Estimates, from a fitted model

Typical value at room temperature, ML-estimated ionization energy IE of Zr2S5: 6.65 eV